Learned estimates of DFT results for known or invented materials (not simulated directly):

- Li3Zn4NbS8 (P-4): ML-r2SCAN electronic permittivity by r2SCAN 5.3
- BaMg7Nb16O48 (Cm): ML-HSE06 electronic permittivity 4.1
- Ca3Al3TaSi2O14 (calcium tantalum aluminum silicate) (P321): ML-r2SCAN electronic permittivity 3.1
- LiLaHfTiN4 (Pc): ML-r2SCAN electronic permittivity by r2SCAN 8
- Ni2MoO4(TeO3) (P2_1): ML-r2SCAN electronic permittivity 4.3
- Li2Al2Se3S (C2): ML-r2SCAN electronic permittivity 4.4
- Rb2MgNp3O12 (C2/m): ML-HSE06, on the structure from r2SCAN+U electronic permittivity 3.5
- Rb4Li2Zn9N8 (Imm2): ML-HSE06 electronic permittivity 5.4